- MgGa2Se2S2 [No. 166], substitutional aluminum impurity at the magnesium site: ML-HSE06 (remark: further charges may be stable) (+1/0) thermodynamic transition level above the valence band edge 2.4 eV